Crystal, Symmetry, System, Method, Result
ThP, Fm-3m, (110) surface, ML-r2SCAN meta-GGA, γ_surf 1.45 J/m²
cubic Pd2P (palladium phosphide), "Pa-3, no. 205", -, ML-r2SCAN meta-GGA, shear modulus G 27.5 GPa
a-As0.41Se0.32Ge0.22S0.05, -, -, an ML model of a learned potential, dens. 4.33 g/cm³
monoclinic palladium selenite (PdSeO3), "P21/m, no. 11", (100) face, an ML model of the study of adsorption in HSE06 (starting from r²SCAN's structures), S adsorption energy (HSE06) 1.40 eV